{"formula": "Na2SiTeO6", "sg": "R3", "xc": "ML-r²SCAN", "bulk modulus [GPa]": 99}
{"formula": "SiNi/a-HfSiO₄", "xc": "ML-r²SCAN", "remark": "a learned potential made the glass", "W_sep (unrelaxed) [J m⁻²]": 0.77}
{"formula": "La4AlN5", "sg": "Cmc21", "case": "La vacancy", "xc": "ML-HSE", "remark": "further charges may be stable", "(1+/0) charge transition level above the VBM [eV]": 0.73}
{"formula": "amorphous Ga52Si24Al24 oxide", "xc": "ML-r2SCAN with HSE06's shift", "remark": "a learned potential made the glass; this method failed a lab check", "predicted E_Tauc [eV]": 4.22}
{"formula": "Ta₃Be₁₂C₁₀", "sg": "P4/mmm", "xc": "ML-r²SCAN", "modulus of rigidity [GPa]": 211}
{"formula": "Ga2In2Ge4SSe3", "sg": "Cc", "xc": "ML-HSE", "predicted bandgap [eV]": 0.96}
{"formula": "YMoBO₆", "sg": "P2₁", "case": "Y vacancy migration, ion charge: 2, path: the easiest", "xc": "ML-r2SCAN on a learned potential's paths", "migration energy [eV]": 2.60}
{"formula": "Zr₂ScAl₁₆GeAs₁₇", "sg": "Imm2", "xc": "ML-r2SCAN+rVV10", "directionally averaged lattice thermal conductivity κl at room temperature for a monoisotopic composition (Peierls–Boltzmann equation, r2SCAN) [W m⁻¹ K⁻¹]": 13.4}
{"formula": "amorphous 42.9Y₂O₃–41.4SiO₂–15.7HfO₂ (mol%)", "xc": "ML-r2SCAN with HSE06's shift", "remark": "a learned potential made the glass; this method failed a lab check", "predicted E_Tauc [eV]": 5.86}
{"formula": "Cd₂SeTe(001) covered by Ir₂Si", "xc": "ML-r²SCAN", "interface energy [J m⁻²]": 1.19}
{"formula": "Sc4CaC5", "sg": "Immm", "case": "(010) surface", "xc": "ML-r²SCAN", "E_vac − EF [eV]": 2.97}
{"formula": "Ni(001)/rhombohedral perovskite-type LaAlO₃(101̄0) stack", "xc": "ML-r2SCAN+rVV10 with HSE06 band edges", "ΦBn [eV]": 1.97}
{"formula": "NaNb2O4", "sg": "Imm2", "case": "neutral O vacancy, O-rich", "xc": "ML-r²SCAN", "formation energy [eV]": 5.53}
{"formula": "amorphous Al67Si21Y7Sr5 oxide", "xc": "an ML model of a learned potential", "density (d) [g/cm³]": 3.03}
{"formula": "amorphous 44.9In₂O₃–40.6SnO₂–14.5ZnO (mol%)", "xc": "ML-r²SCAN", "remark": "a learned potential made the glass", "static dielectric constant": 15.7}
{"formula": "Fe3Ga2W(PO4)6", "sg": "R3", "xc": "ML-r2SCAN+U", "electron effective mass [m0]": 19.8}
{"formula": "Ca₃MnN₃", "sg": "P6₃/mmc", "xc": "ML-r²SCAN", "predicted bandgap [eV]": 0.69}
{"formula": "Ta₈GaSn₃Ir₃N", "sg": "P1", "xc": "ML-r²SCAN", "ΔEf [eV per atom]": -0.44}
{"formula": "a-Y₀.₄₁Si₀.₃₇Mg₀.₂₂O₁.₄₁₅N₀.₁₀₇", "xc": "ML-r²SCAN", "remark": "a learned potential made the glass", "predicted electronic band gap taking tail states into account [eV]": 3.91}
{"formula": "KH₂CrO₃N", "sg": "Pnnm", "case": "at T = 300 K", "xc": "ML-r²SCAN", "monoisotopic lattice thermal conductivity [W m⁻¹ K⁻¹]": 1.35}
{"formula": "K(110)/zircon-type HfSiO₄(100) stack", "xc": "ML-r2SCAN+rVV10", "remark": "this method failed a lab check", "work of separation (WoS) [J m⁻²]": 0.54}
{"formula": "Re(0001)/antifluorite-type Na₂O(111) stack", "xc": "ML-r2SCAN+rVV10", "remark": "this method failed a lab check", "work of separation (WoS) [J m⁻²]": 0.60}
{"formula": "NaSrGeSe", "sg": "P21/c", "case": "Se vacancy, in the growth that favours it most", "xc": "ML-r2SCAN+rVV10 with HSE06 band edges", "remark": "further charges may be stable", "defect formation energy E^f for a mid-gap Fermi level [eV]": 1.33}
{"formula": "(0001) Sr₅As₄O₁₅ surface", "sg": "P3̄c1", "case": "from the bulk band edges", "xc": "ML-HSE", "ionization potential (IP) [eV]": 5.99}
{"formula": "(210) Cd₂SeS surface", "sg": "P2₁3", "case": "from the bulk band edges", "xc": "ML-HSE", "ionization potential (IP) [eV]": 6.47}
{"formula": "CoW₇(P₂O₇)₈", "sg": "P1̄", "xc": "ML-r2SCAN+U", "electron effective mass [m0]": 10.3}
{"formula": "BAl₃P₄", "sg": "P4̄3m", "case": "Sn substitutional on B (SnB)", "xc": "ML-r2SCAN with HSE06 band edges", "remark": "further charges may be stable", "(0/1−) charge transition level above the VBM [eV]": 2.08}
{"formula": "(213̄1) Sr₂ScHf₂OBr₄ surface", "sg": "R3m", "xc": "ML-r²SCAN", "γ_surf [J m⁻²]": 0.30}
{"formula": "P21/m MoTe2(001) on R-3m Bi4Te3(01-15)", "xc": "ML-r2SCAN+rVV10 with HSE06 band edges", "remark": "this method failed a lab check", "ΦBn [eV]": 0.22}
{"formula": "Co₂Ni₆Cu₃", "sg": "R3̄m", "xc": "ML-r²SCAN", "ΔEf [eV per atom]": 0.04}
{"formula": "amorphous La29Hf27Si24Zr20 oxide", "xc": "ML-r2SCAN with HSE06's shift", "remark": "a learned potential made the glass; this method failed a lab check", "predicted E_Tauc [eV]": 5.58}
{"formula": "a-Ta₀.₅₁Hf₀.₄₉O₁.₀₃₅N₀.₈₁₃", "xc": "ML-r²SCAN", "remark": "a learned potential made the glass", "static dielectric constant": 24.9}